Estimates, from a fitted model

For each compound: ML-estimated band gap [eV]; ML-estimated Debye characteristic temperature [K]; ML-estimated heat of formation [eV per atom]; ML-estimated Young modulus [gigapascals]; ML-estimated atomic volume Ω [Å³]
ScFeSO6 = 2.6 493 -2.26 113 12.4
ZrAg2Br6 = 2.8 126 -1.16 19.8 29
InMoN3 = 1.8 358 -0.10 116 14.0
AgSbO2 = 2.6 208 -0.99 45.3 16.2
Ba2BiO2 = 0.74 187 -2.34 55 26
Ho0.9Er0.1VO4 = 3.7 421 -3.19 141 13.2
Ca2VO4 = 0.66 574 -3.08 196 11.9
CuRe0.92Ca0.08H4C4N2O4 = 2.5 268 -0.52 29.2 12.4
TlGaSiS4 = 3.0 218 -0.84 37.8 25
AgGaSiS3.95O0.05 = 3.4 272 -0.77 55 22
FCoS = 1.9 380 -1.31 110 13.7
Si2.39Ge0.61Bi4O12 = 4.2 356 -2.09 113 14.3
CsSn0.17Cu0.83Br3 = 1.4 127 -1.24 17.8 33
As0.6P0.4 [Cmce] = 0.14 230 -0.02 51 21
Sr0.7Mg0.3SiAg2S4 = 2.4 240 -0.95 50 21
In2Fe0.99Ni0.01Se4 = 1.2 193 -0.56 43.3 26